Surrogate-model predictions

According to ML-HSE06, one Sb atom in place of a host C atom paired with Ag on the C sublattice at nearest-neighbour distance in C in Fd-3m has a complex binding energy, Ag_C(-1) + Sb_C(+1) → Ag_C–Sb_C(0) of 3.66 eV.
According to ML-predicted HSE06, a single W atom replacing Hf immediately neighbouring one Ag atom in place of a host Hf atom in monoclinic HfO2 has a binding energy (positive if they attract) (Ag_Hf(-3) + W_Hf(+1) → Ag_Hf–W_Hf(-2)) of 0.96 eV.
At the ML-estimated HSE06 level, F at a site normally held by P and one C atom in place of a host Ga atom side by side in zinc-blende GaP in F-43m shows an association energy for C_Ga(+1) + F_P(+2) → C_Ga–F_P(+3) of 0.6 eV.
At the ML-estimated HSE06 level, the Ca_In-Sc_In complex in bixbyite In2O3 shows an energy lowering upon pairing, Ca_In(0) + Sc_In(0) → Ca_In–Sc_In(0) of 0.34 eV.
According to estimated HSE06, the nearest-neighbour pair of the Cl_i defect and one In atom in place of a host Al atom in α-Al2O3 in R-3c has a binding energy in the neutral charge state of 0.32 eV.
At the ML-estimated HSE06 level, the Ge_Ga-Si_O pair in β-Ga2O3 shows an association energy for Ge_Ga(+1) + Si_O(0) → Ge_Ga–Si_O(+1) of 0.44 eV.
According to ML-predicted HSE06, substitutional Be on the B sublattice next to a F interstitial in bulk hexagonal BN has a binding energy in the neutral charge state of 3.16 eV.
At the estimated HSE06 level, Mo on Zr's site next to Si on Zr's site in monoclinic ZrO2 in P21/c shows a defect-pair binding energy for Mo_Zr(+2) + Si_Zr(0) → Mo_Zr–Si_Zr(+2) of 0.61 eV.
At the ML-HSE06 level, F on O's site next to Fe on Zn's site in wurtzite ZnO shows a binding energy (Fermi level at the valence band's top) of -0.78 eV.
According to estimated HSE06, a Zr_Sn substitution beside substitutional beryllium on the tin sublattice in tetragonal rutile SnO2 has a complex binding energy, Be_Sn(+1) + Zr_Sn(0) → Be_Sn–Zr_Sn(+1) of 0.54 eV.
At the estimated HSE06 level, a single K atom replacing La in the first coordination shell of one Hf atom in place of a host La atom in hexagonal La2O3 in P-3m1 shows a binding energy (positive if they attract) (Hf_La(+1) + K_La(-2) → Hf_La–K_La(-1)) of 0.55 eV.
According to ML-estimated HSE06, N at a site normally held by O in the first coordination shell of the P_O substitutional defect in rhombohedral LaAlO3 has an energy lowering upon pairing, N_O(+1) + P_O(+5) → N_O–P_O(+6) of 1.85 eV.